Estimates, from a fitted model

ML-estimated θ_D [K]
Cd$_6$Co$_{16}$Ge$_7$: 353
NaTe (Fm-3m): 168
orthorhombic SmTaB$_4$ (No. 55): 664
Re$_{0.9}$Ge$_{0.1}$: 331
SiIrPt: 299
VAl$_2$Pd$_5$: 306
CoNb$_2$Sn: 317
tetragonal BaCr$_2$P$_2$ (No. 139): 349
Cs$_{0.8}$Rb$_{0.2}$Sr$_2$O$_4$: 276
ErHfTiNbCu: 232
Mo$_3$Ga$_7$: 403
Al$_2$Nb$_3$Sn: 397
K$_3$Mn$_3$Zn$_4$Bi$_3$Sb$_3$: 168
Sr$_{28}$Ti$_{11}$: 157
Be5Au0.99Cu0.01: 594
CeNiBN (P4/nmm): 431
Sr3Nb2ZnO9: 401
AgMg$_2$AlTe$_4$: 190
tetragonal Er$_2$In$_5$Pt$_3$ (No. 128): 221
ZnF: 287
Mg3SiO: 626
YFeO4 (I41/a): 509
Ir0.58Rh0.36S0.06Se1.94: 239
ReNbB: 478
Cu5H: 346
Na2SiBr6O18: 272
K3CoAsCl4O3: 212
TaSb$_2$Pb: 212
orthorhombic SiPSe (No. 52): 225
Sr2Mn3P2O2: 309
TiGeSe3: 219
Be$_{0.4}$SeHg$_{0.6}$: 192